Formula  Space group  Method  Remark  Result
As1 La4 S1 Te2  P2/m, no. 10  ML-r²SCAN+rVV10  -  formation energy -2.02 eV/atom
glassy Ta₀.₆₇As₀.₃₃  -  ML-r²SCAN+rVV10  a learned potential made the glass  density 13.51 g/cm³